ML-hybrid DFT (HSE06) predicts that VCu$_2$RbSe$_2$S$_2$ (space group Ama2) has a predicted bandgap energy of 1.98 eV.
ML-hybrid DFT (HSE06) predicts that Cu$_2$Te$_3$P$_3$H$_9$C$_4$O$_{19}$ (space group P$\bar{1}$) has a predicted bandgap energy of 3.47 eV.